Estimated by a model fitted to DFT

surrogate r2SCAN+rVV10 run on Ca(110)/LaRu₂(110) finished: work of separation = 2.19 J/m²
surrogate r2SCAN+rVV10 run on Zr₃O(0001)/Pd₃Sn(100) finished: work of separation = 4.86 J/m²
surrogate r2SCAN+rVV10 run on Fm-3m Rh2P(110) on Fd-3m PrPt2(110) finished: work of separation = 3.11 J/m²
surrogate r2SCAN+rVV10 run on hexagonal CdSe(112̄0)/BaGeF₆(101̄0) finished: work of separation = 0.31 J/m²
surrogate r2SCAN+rVV10 run on MoN(101̄0)/ilmenite-type CaSnO₃(011̄2) (remark: this method failed a lab check: work of separation) finished: work of separation = 2.49 J/m²
surrogate r2SCAN+rVV10 run on Ta₂C(011̄1) (anti-CdI2 structure)–Rh(111) interface (remark: this method has passed no lab check, and failed one on pairs that react) finished: work of separation = 5 J/m²
surrogate r2SCAN+rVV10 run on YB₂(112̄0)/ZrGe₂(021) finished: work of separation = 2.26 J/m²
surrogate r2SCAN+rVV10 run on P63/mmc Ti2InN(0001) on I-42d CuInSe2(101) (remark: this method failed a lab check: work of separation) finished: work of separation = 3.04 J/m²
surrogate r2SCAN+rVV10 run on RuS₂(100)/CoAsS(100) finished: work of separation = 2 J/m²
surrogate r2SCAN+rVV10 run on P-3m1 Mg3Sb2(01-11) on P42/mnm TiO2(101) finished: work of separation = 0.46 J/m²
surrogate r2SCAN+rVV10 run on CoSn(101̄0)/TiAl₃(112) finished: work of separation = 3.16 J/m²
surrogate r2SCAN+rVV10 run on Ru(101̄1)/hexagonal C(0001) finished: work of separation = 0.86 J/m²
surrogate r2SCAN+rVV10 run on IrP₃(110)/Si(100) finished: work of separation = 2.42 J/m²
surrogate r2SCAN+rVV10 run on Nb₂C(011̄2) (anti-CdI2 structure)–Ti(0001) interface (remark: this method has passed no lab check, and failed one on pairs that react) finished: work of separation = 4.07 J/m²
surrogate r2SCAN+rVV10 run on Mg₂Sn(110)/TiNiSn(110) finished: work of separation = 1.9 J/m²
surrogate r2SCAN+rVV10 run on ZrW₂(100)/LaCuO₃(101̄4) finished: work of separation = 5.34 J/m²
surrogate r2SCAN+rVV10 run on RhSi(110)/Tm(0001) finished: work of separation = 3.77 J/m²
surrogate r2SCAN+rVV10 run on Ti₂InN(0001)/NbC(100) finished: work of separation = 4.05 J/m²
surrogate r2SCAN+rVV10 run on PbTe(110)/NdPdBi(110) finished: work of separation = 1.42 J/m²
surrogate r2SCAN+rVV10 run on PmPo(100)/Ga₂Te₅(101) (remark: this method failed a lab check: work of separation) finished: work of separation = 0.96 J/m²
surrogate r2SCAN+rVV10 run on zinc-blende BN(100)/rhombohedral GeTe(112̄0) finished: work of separation = 0.98 J/m²
surrogate r2SCAN+rVV10 run on RbTmO₂(0001)/BaZrN₂(001) finished: work of separation = 0.36 J/m²
surrogate r2SCAN+rVV10 run on Tc(0001)/Pt₆Si₅(001) finished: work of separation = 4.18 J/m²
surrogate r2SCAN+rVV10 run on P-6m2 NbN(10-10) on P21/c MoO2(010) finished: work of separation = 0.84 J/m²
surrogate r2SCAN+rVV10 run on I4/mcm Mo2B(001) on Pnma Cr3C2(100) finished: work of separation = 5.6 J/m²
surrogate r2SCAN+rVV10 run on Pbca HfO2(011) on Cmc21 Si2N2O(100) finished: work of separation = 3.06 J/m²
surrogate r2SCAN+rVV10 run on Cr(100)/Ba₃TiS₅(001) (remark: this method failed a lab check: work of separation) finished: work of separation = 0.89 J/m²
surrogate r2SCAN+rVV10 run on monoclinic MoTe₂(001)/YNi₂(100) finished: work of separation = 1.52 J/m²
surrogate r2SCAN+rVV10 run on GaSb(100)/Li₃NbO₄(100) finished: work of separation = 0.64 J/m²
surrogate r2SCAN+rVV10 run on Pm-3m Ti3AlC(100) on I4/mmm Ba3In2O6(001) (remark: this method failed a lab check: work of separation) finished: work of separation = 2.22 J/m²
surrogate r2SCAN+rVV10 run on HoMg(110)/LuRh₂(110) finished: work of separation = 3.51 J/m²
surrogate r2SCAN+rVV10 run on Ir₂P(100)/ScGe(010) finished: work of separation = 4.76 J/m²